Estimates, from a fitted model

# ML-estimated shear modulus [GPa]; ML-estimated volume modulus [GPa]; ML-estimated volume per atom [Å³]; ML-estimated Young's modulus [GPa]; ML-estimated thermal conductivity λ [W/mK]
MnSiNi2: 49 170 11.65 131 27
MoH8Br6N2: 6.8 12 16.84 16.9 1.4
PbSe0.92S0.08: 26 52 28.5 67 1.4
Ba0.42Ni4Sb8.5Sn3.5: 43 76 23.0 110 16
CsCuF3: 16 30 16.98 43.5 1.3
Zn0.12SiBe1.88O4: 90 200 9.01 245 13
NdH12Br3O6: 10 24 12.38 26.5 1.2
CaMg2FeP3O12: 60 110 11.50 149 4.2